Surrogate-model predictions

- Cmcm Nb2B3(111) on P-6m2 MoP(10-10): surrogate r²SCAN+rVV10 W_sep 2.97 J/m2
- SrS (100)/NdSF (001) interface: surrogate r²SCAN+rVV10 W_sep 0.43 J/m2
- Mo₂C (010)/LaMg₃ (111) interface: surrogate r²SCAN+rVV10 W_sep 3.66 J/m2
- Pa (110)/CaF₂ (111) interface: surrogate r²SCAN+rVV10 (remark: this method failed a lab check: work of separation) W_sep 0.83 J/m2
- LaZn (111)/TiGa₃ (101) interface: surrogate r²SCAN+rVV10 W_sep 2.63 J/m2
- Fd-3m LuIr2(100) on I4/mmm Hf3Te2(001): surrogate r²SCAN+rVV10 W_sep 1.57 J/m2
- Cu₃Au (110)/NdAlO₃ (11-20) interface: surrogate r²SCAN+rVV10 (remark: this method failed a lab check: work of separation) W_sep 1.33 J/m2
- LaCd (100)/SrBi₂Ta₂O₉ (100) interface: surrogate r²SCAN+rVV10 (remark: this method failed a lab check: work of separation) W_sep 3.61 J/m2
- AuZn (110)/Ni₂In₃ (10-10) interface: surrogate r²SCAN+rVV10 W_sep 2.27 J/m2
- Mo₂N (001)/Cd (10-11) interface: surrogate r²SCAN+rVV10 W_sep 2.19 J/m2
- hexagonal CdS (11-20)/BeF₂ (10-11) interface: surrogate r²SCAN+rVV10 W_sep 0.44 J/m2
- Pd₇Se₂ (001)/Bi₂SiO₅ (100) interface: surrogate r²SCAN+rVV10 (remark: this method failed a lab check: work of separation) W_sep 1.31 J/m2